Rough figures, taken from calculations and perturbed at random

With approximate HSE06, we obtain for a nearest-neighbor pair of a S atom occupying an O site and substitutional Nb on the Hf sublattice in monoclinic HfO2 in P21/c (remark: a level of Nb_Hf–S_O may be missing) a E_B (neutral) of 0.89 eV.